ML-DFT-r2SCAN gives Ba₃Ga₇Fe₄P₁₂Au₁₂ (space group Im-3, #204) a plasma frequency of 1.77 eV.
ML-DFT-r2SCAN gives Y₄Zr₁₂Zn₄Cu₃Rh₉ (space group Pmm2, #25) a plasma frequency of 2.53 eV.
ML-DFT-r2SCAN gives FeVWAl (space group F-43m, #216) a plasma frequency of 2.93 eV.
ML-DFT-r2SCAN gives Fe₇IrPd₅Au₂ (space group P2/m, #10) a plasma frequency of 4.98 eV.
ML-DFT-r2SCAN predicts that Cu₅AgAu₄ (space group Pmmm, #47) has a plasma frequency of 7.78 eV.
ML-DFT-r2SCAN predicts that V4PdIr5 (space group P4/mmm) has a plasma frequency of 5.44 eV.
ML-DFT-r2SCAN predicts that La₃Pd₈Sb (space group R3m, #160) has a plasma frequency of 2.04 eV.
ML-DFT-r2SCAN gives Ti₃Pt₂Ga₂ (space group Immm, #71) a plasma frequency of 2.96 eV.
ML-DFT-r2SCAN predicts that Sr3TaCo2Ni10W (space group P4/mmm) has a plasma frequency of 2.18 eV.
ML-DFT-r2SCAN predicts that Ca₂FeIr₃As₄ (space group Pmmm, #47) has a plasma frequency of 2.45 eV.
ML-r2SCAN, from the Fermi surface predicts that ZrCoGe (space group Pnma, #62) has a mean plasma frequency of 1.94 eV.
ML-r2SCAN+rVV10 gives Hf₆Cu₆Te₈As₃Se₄ (space group R-3m, #166) a plasma frequency of 2.10 eV.
ML-DFT-r2SCAN predicts that Ti₅Ir₄In (space group P4/mmm, #123) has a plasma frequency of 3.75 eV.
ML-DFT-r2SCAN predicts that MgGa₁₂In₇ (space group R-3, #148) has a plasma frequency of 5.66 eV.
ML-DFT-r2SCAN predicts that BaAu₂In (space group P6₃/mmc, #194) has a plasma frequency of 5.06 eV.
ML-r2SCAN+rVV10 gives Ni₂MnO₆ (space group C2/m, #12) a plasma frequency of 1.43 eV.
ML-DFT-r2SCAN predicts that HfAgAuCu (space group F-43m, #216) has a plasma frequency of 5.14 eV.
ML-DFT-r2SCAN predicts that Sr₂Ir₄SnGe₃ (space group P-4m2, #115) has a plasma frequency of 3.78 eV.
ML-r2SCAN+rVV10 predicts that La₂Si₃Bi₂ (space group C2/m, #12) has a plasma frequency of 3.55 eV.
ML-DFT-r2SCAN predicts that Mn2RhO (space group R3m) has a plasma frequency of 2.83 eV.
ML-DFT-r2SCAN predicts that Ca₂Y₂Ga₅Cu₆ (space group P-4m2, #115) has a plasma frequency of 4.43 eV.
ML-DFT-r2SCAN predicts that LaIr₆Si₄ (space group P-6m2, #187) has a plasma frequency of 3.04 eV.
ML-DFT-r2SCAN predicts that MoPd₆Rh (space group P4/mmm, #123) has a plasma frequency of 3.57 eV.
ML-DFT-r2SCAN predicts that DyTi2Al2SiN2 (space group Pm) has a plasma frequency of 3.28 eV.
ML-DFT-r2SCAN gives LaFe4NiB5 (space group P42/n) a plasma frequency of 1.42 eV.
ML-DFT-r2SCAN predicts that Fe₅NiPt₄ (space group Ibam, #72) has a plasma frequency of 5.21 eV.
ML-DFT-r2SCAN gives Zr7ScCu13Ni2 (space group P-3m1) a plasma frequency of 2.47 eV.
ML-DFT-r2SCAN predicts that TiPbAs (space group P6/mmm, #191) has a plasma frequency of 4.18 eV.
ML-DFT-r2SCAN predicts that ZrScGe (space group Pnma, #62) has a plasma frequency of 2.18 eV.
ML-DFT-r2SCAN gives TiRh₂Ru₉ (space group R3m, #160) a plasma frequency of 5.20 eV.
ML-DFT-r2SCAN predicts that La3Zn4BiPt16 (space group P63/mmc) has a plasma frequency of 2.67 eV.
ML-DFT-r2SCAN gives Mg₈Ti₄Ga₅GeC₂ (space group R-3m, #166) a plasma frequency of 2.95 eV.